Calculated results with some random noise added

* tetragonal rutile SnO2, nearest-neighbor pair of a Zn_Sn substitution and fluorine substituting for oxygen: approximate HSE06 binding energy (positive if they attract) (F_O(+1) + Zn_Sn(0) → F_O–Zn_Sn(+1)) 0.3 eV
* monoclinic ZrO2, C_O-Ti_Zr complex: approximate HSE06 binding energy with the Fermi level at mid-gap 1.08 eV